* Al2Te3 in I-42d, Te migration by the vacancy mechanism, charge: -2, path: the easiest: ML-r2SCAN+rVV10 on a learned potential's paths migration barrier Em 1.08 eV
* Y2PtSi3 in P63/mmc, #194, diffusion of interstitial Si, path: the easiest: ML-r2SCAN on a learned potential's paths migration barrier Em 1.01 eV
* SrO2 in I4/mmm, Sr migration by the vacancy mechanism, charge: 2, path: the easiest: ML-r2SCAN on a learned potential's paths migration barrier Em 1.24 eV
* YTa3O9 in P21/m, #11, Y diffusion via vacancies, ion charge: 3, path: the easiest: ML-r2SCAN on a learned potential's paths migration barrier Em 3.71 eV
* Tl3NbS4 in I-43m, S migration by the interstitial mechanism, path: the easiest: ML-HSE06 on a learned potential's paths migration barrier Em 0.50 eV
* Sr4SiP4 in P-43n, #218, diffusion of interstitial Sr, ion charge: 3, path: the easiest: ML-HSE06 on a learned potential's paths migration barrier Em 0.57 eV
* Mg5CBi2 in P4/mmm, #123, diffusion of interstitial Bi, path: the easiest: ML-r2SCAN on a learned potential's paths migration barrier Em 0.54 eV
* CoVO4 in I41/a, #88, Co diffusion via vacancies, ion charge: 3, path: the easiest: ML-r2SCAN on a learned potential's paths migration barrier Em 1.83 eV
* FrCs4Ga3Sn2Au2 in Cmcm, #63, Cs diffusion via vacancies, ion charge: 1, path: the easiest: ML-HSE06 on a learned potential's paths migration barrier Em 0.36 eV
* Mg2Ga2O5 in Pbam, #55, diffusion of interstitial Mg, ion charge: 2, path: the easiest: ML-r2SCAN on a learned potential's paths migration barrier Em 0.83 eV
* Pt3CTe in P2/m, #10, diffusion of interstitial Pt, path: the easiest: ML-r2SCAN on a learned potential's paths migration barrier Em 0.81 eV
* LuGa3 in Pm-3m, Lu migration by the interstitial mechanism, path: the easiest: ML-r2SCAN on a learned potential's paths migration barrier Em 0.74 eV
* Tl3AlP4 in I-42m, #121, diffusion of interstitial Al, ion charge: 3, path: the easiest: ML-HSE06 on a learned potential's paths migration barrier Em 1.13 eV
* Mn5Si3 in Cmmm, #65, Mn diffusion via vacancies, path: the easiest: ML-r2SCAN on a learned potential's paths migration barrier Em 1.12 eV
* SnGeSe2 in R3m, Sn migration by the interstitial mechanism, charge: 2, path: the easiest: ML-r2SCAN+rVV10 on a learned potential's paths migration barrier Em 0.29 eV
* LuTaO4 in P2/c, O migration by the vacancy mechanism, charge: -2, path: the easiest: ML-r2SCAN on a learned potential's paths migration barrier Em 0.94 eV
* AgGa in Pmmn, #59, diffusion of interstitial Ga, path: the easiest: ML-r2SCAN on a learned potential's paths migration barrier Em 0.16 eV
* LaPt2B in P6222, #180, Pt diffusion via vacancies, path: the easiest: ML-r2SCAN on a learned potential's paths migration barrier Em 1.31 eV
* CdMg3Se4 in P-43m, #215, Mg diffusion via vacancies, ion charge: 2, path: the easiest: ML-r2SCAN on a learned potential's paths migration barrier Em 0.87 eV
* MnTi2O5 in Cmcm, #63, diffusion of interstitial Mn, ion charge: 2, path: the easiest: ML-r2SCAN on a learned potential's paths migration barrier Em 1.16 eV
* Ca7NiO8 in P4/mmm, O migration by the vacancy mechanism, charge: -2, path: the easiest: ML-HSE06 on a learned potential's paths migration barrier Em 1.82 eV
* FrYS2 in P63/mmc, S migration by the vacancy mechanism, charge: -2, path: the easiest: ML-r2SCAN+rVV10 on a learned potential's paths migration barrier Em 1.26 eV
* SrYGa3Si3O13 in P1, #1, Sr diffusion via vacancies, ion charge: 2, path: the easiest: ML-r2SCAN on a learned potential's paths migration barrier Em 2.81 eV
* Mg2Ba(VO4)2 in P21/c, #14, Mg diffusion via vacancies, ion charge: 2, path: the easiest: ML-HSE06 on a learned potential's paths migration barrier Em 1.32 eV